## InIrSe3 in C2, Fe on Ir's site
an ML model of the study of a defect (r2SCAN, against HSE06's band edges) results
remark: further charges may be stable
defect's formation energy in mid-gap, under the growth that favours it: 0.32 eV

## Cu2TeTa in Cm, (221) facet
ML-r2SCAN meta-GGA results
adsorption energy of O by r2SCAN: -1.36 eV

## C12H16BrN3O2S in P-1
ML-HSE06 hybrid DFT results
predicted band gap: 4.01 eV

## LaAl3C6N4 in R-3m
ML-r2SCAN meta-GGA results
mean linear thermal expansion at 300 K: 2.8 ppm/K

## CuCo2SiO5 in C2/m
ML-r2SCAN+U, with HSE06's ε∞ results
static permittivity: 8.1

## Pmc2_1 ScAlN2(010) [wurtzite (10-10)]/I4/mmm Ca4P2O(001) junction
ML-r2SCAN+rVV10 with HSE06 band edges results
valence offset (film less substrate): -1.29 eV

## NaSi2As3 in Cc, As antisite on the Si site
ML-r2SCAN with HSE06 band edges results
remark: further charges may be stable
transition level above valence band (+1/0): 0.63 eV

## Ba4PtAu2 in C2/m, (131) facet
ML-r2SCAN meta-GGA results
work function: 2.41 eV

## interface between Sb(0001) and Al-terminated Ti2AlN(0001) (211 MAX type)
ML-r2SCAN+rVV10 results
remark: this method failed a lab check
work of separation: 0.83 J/m²

## La3Sc5Bi8C12 in Cmcm
ML-r2SCAN meta-GGA results
resistivity at 300 K: 40.9 μΩ cm

## Ti4Be5Si3 in Amm2, (001) surface
ML-r2SCAN meta-GGA results
work function: 4.11 eV

## Mg4NiCu3 in I4/mmm, (001) facet
ML-r2SCAN meta-GGA results
work function: 3.85 eV

## junction between SrZrO3 and Ba0.5Pb0.5Zr0.5Ge0.5O3, pseudomorphic on LaAl0.75Sc0.25O3(001)
an ML model of a dielectric-dependent hybrid + SOC results
remark: this method failed a lab check
electron barrier from the first layer into the second: -0.61 eV

## NaTi5Se8 in C2/m
ML-r2SCAN meta-GGA results
bulk modulus: 54 GPa

## MnBr2·2H2O in C2/m
ML-r2SCAN+U results
predicted band gap: 4.18 eV

## HgPdCl6 in R-3, Cl interstitial
ML-HSE06 hybrid DFT results
remark: further charges may be stable
transition level above valence band (+1/0): 1.21 eV